Estimates, from a fitted model

Columns: ML-estimated band gap [electron volts]; ML-estimated volume per atom [Å³/atom]; ML-estimated bulk modulus [GPa]; ML-estimated characteristic Debye temperature [K]; ML-estimated linear thermal expansion coefficient [10⁻⁶/K]
GeTe0.47S0.53, 0.9 23.9 38.9 200 14.1
yttrium copper manganese oxide Y2Cu0.92Mn0.08O4, 1.8 12.36 146 450 11.6
indium gallium mercury selenide In1.46Ga0.54HgSe4 (I-4, tetragonal), 1.6 27.2 35.7 180 9.1
manganese tellurite (MnTeO3), 3.5 14.67 58 310 12.4
silver selenide Ag5Se7, 1.1 23.2 35.9 160 17.5
I-4 Mn0.77Zn0.23Ga2Se4, 2.5 24.6 44.5 240 9.0
EuHgSiS4, 2.5 23.6 43.3 220 11.7
Cs3Sb1.6Bi0.4Cl9, 2.8 33.2 14.0 150 34.2
Sb0.54Bi0.46SeI, 1.4 31.6 22.7 130 22.8
YAgSiO4, 4.1 13.11 118 410 7.3
strontium gallium arsenide Sr0.01Ga0.99As, 1.4 22.7 73 340 6.1
Eu4LiO3Br3N6, 1.9 17.38 49.9 250 18.3
YMnO5Cr (P-1, triclinic), 1.1 11.39 148 520 8.5
CuGe4Sb2O12, 3.0 13.65 58 350 7.8
BeSiP2, 2.0 16.54 105 660 4.3
cesium tantalum silver selenide Cs2TaAgSe4, 2.3 35.2 14.9 120 25.6
TlInSn2Se6, 1.5 28.5 24.1 160 12.7
P21/c Ge0.8P0.2PbSe3, 1.5 27.1 28.2 160 14.9
Ag2ZnGeSe4, 1.6 24.4 51 200 6.5
WO2.77F0.23, 3.3 13.19 121 360 7.4
In0.4B1.6Pb4SO10, 3.5 14.77 44.7 230 17.5
SiZnSb2, 1.2 27.0 59 280 6.6
AlN0.95As0.05, 5.2 10.84 198 890 3.9
K4Cs2Te6O15, 3.7 19.88 23.5 210 26.6
barium titanium oxide Ba11Ti10O31, 3.3 13.04 119 400 8.7
cesium cadmium selenide Cs2Cd3Se4 (Ibam, orthorhombic), 2.7 31.8 22.8 150 20.8
P0.2Ti0.8Cu2SiS4, 1.7 18.64 70 330 9.5
strontium cadmium tin sulfide SrCdSnS4, 2.6 25.8 37.7 230 12.0
Be3Ti12Sc3Ba3N23, 1.8 11.89 156 590 8.5
Ba2B3.9Fe0.1H2O9, 3.5 11.48 52 360 15.0
KGdSe2, 3.1 29.4 38.0 230 16.4
Co0.99Zn0.01O, 3.0 9.61 174 500 12.7